Estimated by a model fitted to DFT

ML-r2SCAN run on zinc(II) selenide (ZnSe), P_i diffusion, charge state +5 finished: migration barrier = 2.2 eV
surrogate r2SCAN run on aluminum nitride (AlN), interstitial vanadium diffusion, charge state +3 finished: migration barrier = 2.06 eV
ML-r2SCAN run on monoclinic hafnium dioxide in P2_1/c, no. 14, W_i diffusion, charge state 0 finished: migration barrier = 2.89 eV
estimated r2SCAN run on 3C-silicon carbide in F-43m, no. 216, N_i diffusion, charge state -1 finished: migration barrier = 2.36 eV
estimated HSE06 run on cuprite dicopper oxide in Pn-3m, no. 224, Br_i diffusion, charge state +1 finished: migration barrier = 0.49 eV
estimated HSE06 run on C in Fd-3m, Hf migration by the vacancy mechanism, diamond-cubic, on C's site, paired with a vacancy of C, charge 0 finished: migration barrier = 9.74 eV
ML-predicted r2SCAN run on garnet Y3Al5O12 in Ia-3d, no. 230, Ga_i diffusion, charge state +1 finished: migration barrier = 0.7 eV
surrogate r2SCAN run on orthorhombic yttrium trifluoride in Pnma, no. 62, Fe_i diffusion, charge state +2 finished: migration barrier = 1.51 eV
ML-HSE06 run on fluorite-type calcium fluoride in Fm-3m, no. 225, B–vacancy pair moving on the Ca sublattice, charge state -1 finished: migration barrier = 1.62 eV
ML-predicted HSE06 run on zinc(II) oxide (ZnO), Se–vacancy pair moving on the O sublattice, charge state +2 finished: migration barrier = 1.82 eV
estimated r2SCAN run on α-quartz silicon dioxide in P3_221, no. 154, H_i diffusion, charge state +1 finished: migration barrier = 0.59 eV
ML-HSE06 run on silicon (Si), Ti_i diffusion, charge state +2 finished: migration barrier = 1.57 eV